Approximate values from a learned model:

We ran ML-r2SCAN on the Ga2AsP (001)/Y5Ge3 interface and found that its specific interface energy γi is -0.9 J/m^2.
When La32In9Bi3Te16As4 [R-3m, #166] is calculated with ML-r2SCAN, the rigidity modulus is 29 GPa.
When a (103)-oriented MnAuHg surface [I4mm, #107] is calculated with ML-r2SCAN, the specific surface energy is 0.8 J/m^2.
When a (100)-oriented K2ZnIr2O6 surface [C2/c, #15] is calculated with ML-r2SCAN, the specific surface energy is 0.5 J/m^2.
When CaHfSi2O7 [C2, #5] is calculated with ML-r2SCAN, the isotope-pure κph at T = 300 K, averaged over directions (BTE, r2SCAN) is 3.2 W/(m·K).
When the point defect V_O in SrTeO3 [P21/m, #11] is calculated with ML-HSE06 (remark: further charges may be stable), the transition level ε(−/0) measured from the VBM is 3.6 eV.
We ran ML-HSE06 on a (010)-oriented Ag2CS3 surface [P21/m, #11] (from the bulk band edges) and found that its ionization energy is 5.7 eV.
We ran ML-r2SCAN on Mn/Si site exchange in Mg2MnSi2 [C2/m, #12] (charge: 0) and found that its swap energy ΔE_swap for two nearby atoms is 1.6 eV.
When Sr0.5Ca0.5SnO3/CaZrO3 on SrTiO3(001) is calculated with an ML model of a dielectric-dependent hybrid + SOC (remark: this method failed a lab check), the valence band offset ΔEv (positive if lower in CaZrO3) is -0.4 eV.
We ran ML-r2SCAN with HSE06 band edges on the indium phosphide (110)/Au5Sn interface (remark: this method failed a lab check) and found that its ΦBn is 0.5 eV.
We ran ML-r2SCAN+rVV10 on In3GaAs2Se9 [Cc, #9] and found that its estimated band gap is 1.6 eV.
We ran ML-HSE06 on Ge on In's site in InAsO4 [P21/c] (remark: further charges may be stable) and found that its transition level ε(−/0) measured from the VBM is 3.6 eV.
When the (3-2-12) surface of Sr6YIn(BO3)6 [R-3] is calculated with ML-r2SCAN, the ionization energy is 5.4 eV.
When NiHfO3 [R3c, #161] is calculated with ML-r2SCAN, the isotope-pure κph at T = 300 K, averaged over directions (BTE, r2SCAN) is 11 W/(m·K).
We ran ML-PBE0 on Ra3Sc4O9 [R-3m] and found that its formation enthalpy is -3.3 eV atom⁻¹.
When K35Au36 [Pmm2, #25] is calculated with ML-r2SCAN, the estimated band gap is 0.0 eV.
We ran ML-r2SCAN+rVV10 with HSE06 band edges on the calcium molybdate (112)–lanthanum (001) interface and found that its ΦBn is 0.4 eV.
We ran ML-r2SCAN+rVV10 on Mn2B3H8C5Cl5 [C2/m, #12] and found that its hole effective mass mh* is 8 m₀.
When the point defect H_S in Be3SeS2 [Immm, #71] is calculated with ML-r2SCAN with HSE06 band edges (remark: further charges may be stable), the transition level ε(0/+) measured from the VBM is 1.9 eV.
When amorphous Si50Al36La14 oxide is calculated with ML-r2SCAN (remark: a learned potential made the glass), the estimated energy gap including band tails is 4.3 eV.
When B diffusion via vacancies in SrRh4B [P6/mmm, #191] (path: the easiest) is calculated with ML-r2SCAN on a learned potential's paths, the migration barrier is 2.3 eV.
When amorphous Nb0.46La0.35Mg0.19O1.865 is calculated with ML-r2SCAN (remark: a learned potential made the glass), the low-frequency dielectric constant is 22.
When Y2S3 [Pnma, #62] is calculated with ML-r2SCAN, the electronic contribution to the dielectric constant from r2SCAN is 7.0.
We ran ML-r2SCAN on a (110)-oriented MgHfSe4 surface [I41/amd, #141] and found that its specific surface energy is 0.3 J/m^2.
We ran ML-r2SCAN on Mg3CrSe4 [P4/mmm] and found that its average linear thermal expansion coefficient at 300 K is 17 ppm/°C.
When W3MoTe2Se6 [R3m] is calculated with ML-r2SCAN+rVV10, the formation enthalpy is -0.5 eV atom⁻¹.
When Rb2FrPaF8 [I-4m2, #119] is calculated with ML-r2SCAN, the hole effective mass mh* is 16 m₀.
When La2W2O9 [P1, #1] is calculated with ML-r2SCAN+U, the hole effective mass mh* is 6 m₀.
When amorphous Ge15Sb18Se60Si7 is calculated with an ML model of a learned potential, the mass density is 4.4 g/cm³.
When amorphous SiO2/HfO2 with an oxide layer of Al is calculated with ML-r2SCAN (remark: a learned potential made the glass; this method failed a lab check; the HfO2 is largely crystalline), the ΔVT is 0.20 V.
We ran ML-r2SCAN on Sc2Ga3O6N [Imm2, #44] and found that its isotope-pure κph at T = 300 K, averaged over directions (BTE, r2SCAN) is 23 W/(m·K).
When the point defect C_O in Ra4Li2O7 [P21/c, #14] is calculated with ML-r2SCAN with HSE06 band edges (remark: further charges may be stable), the transition level ε(0/+) measured from the VBM is 1.9 eV.